Estimates, from a fitted model

# ML-estimated thermal conductivity [W/(m K)]; ML-estimated Debye temperature [K]
nickel barium selenide (Ni0.08Ba0.92Se) = 1.36 197
beryllium aluminum chromium oxide (BeAl1.99Cr0.01O4) (Pnma, no. 62) = 30.3 1058
aluminum indium nitride (Al0.7In0.3N) = 19.8 661
Rb3Y3Sc2O2F14 = 1.39 368
SrAl2P2O7 = 2.61 430
Cr-Zr-Sn compound CrZrSn = 4.73 324
Ce9Ti16FeO35 = 3.16 485
aluminum gallium nitride (Al0.9Ga0.1N) = 27.7 893
ytterbium calcium iron oxide (Yb2.9Ca0.1Fe5O12) = 4.85 480
BeAl1.97Cr0.03O4 = 26.8 1039
Zr0.6Ti0.4CoSb = 12.1 396
Mg2C0.04Si0.96 = 6.0 587
yttrium zirconium oxide (Y0.53Zr0.47O1.926) = 2.41 581
K5SiAs3 = 0.95 196
cesium potassium indium fluoride (Cs2KIn3F12) = 1.60 253
Ag2SiSe3 (Imm2) = 0.233 179
AlGeTe3 = 1.05 185
sodium niobium arsenide (Na7NbAs4) = 1.47 250
Eu6Fe5O15 = 5.01 404
Fe3Si2S6 = 2.53 344
Sr5Sb6Hg2O16 = 1.22 247
Y0.98Nd0.02VO4 (I41/amd) = 9.5 469
zinc mercury selenide (Zn0.7Hg0.3Se) (P6_3mc, no. 186) = 1.37 216
SnCoP = 9.8 403